Estimated by a model fitted to DFT

At the ML-estimated r2SCAN+rVV10 level, Y(0001) on zircon-type YVO4(100) (remark: this method failed a lab check: a work of adhesion's change between two substrates) shows an interfacial cleavage energy of 2.29 J/m².
At the ML-estimated r2SCAN+rVV10 level, Mg(0001) on CuAl2-type Ni2B(101) (remark: this method has passed no lab check, and failed one on pairs that react) shows an interfacial cleavage energy of 2.95 J/m².
According to ML-estimated r2SCAN+rVV10, Au(111) on andalusite-type Al2SiO5(101) (remark: this method failed a lab check: a work of adhesion's change between two substrates) has an interfacial cleavage energy of 0.45 J/m².
According to ML-estimated r2SCAN+rVV10, Pm-3m ZrIr3(100) on P63/mmc NiSb(0001) has a work of separation (WoS) of 4.06 J/m².
At the ML-estimated r2SCAN+rVV10 level, Pt(001) on rock salt-type NbC(110) (remark: this method has passed no lab check, and failed one on pairs that react) shows an interfacial cleavage energy of 4.69 J/m².
According to ML-estimated r2SCAN+rVV10, tetragonal ThOTe(001) deposited on cubic LiF(100) has a work of separation (WoS) of 0.24 J/m².
According to ML-estimated r2SCAN+rVV10, cubic KCl(110) deposited on monoclinic Cu2SnS3(010) has a work of separation (WoS) of 0.41 J/m².
According to ML-estimated r2SCAN+rVV10, cubic VRh3(111) deposited on cubic Mg2Si(111) (remark: this method failed a lab check: work of separation) has a work of separation (WoS) of 2.62 J/m².